Estimates, from a fitted model

# ML-estimated band gap [eV]; ML-estimated bulk modulus [GPa]; ML-estimated coefficient of thermal conductivity [W/(m K)]; ML-estimated mean atomic volume [Å³]; ML-estimated shear modulus [gigapascals]
ScCuSe₂, 1.29 64 2.16 20.8 30.9
Ga0.94In0.06Te, 1.50 30 3.70 30.0 15.4
Cd₀.₉Cu₀.₁O, 2.23 140 4.26 13.26 39.5
NiC₂(ON)₂, 3.43 38 5.6 11.90 27.0
Lu₀.₅₂Tm₀.₄₈VO₄, 3.64 140 6.4 12.93 55
Cu₂.₇₆Pd₀.₂₄Bi₆S₁₀I, 0.71 41 0.52 24.1 18.9
BiOCl₀.₁Br₀.₉, 2.75 44 0.89 20.6 22.9
BeTlSb (Pnma), 0.47 40 3.45 23.4 20.9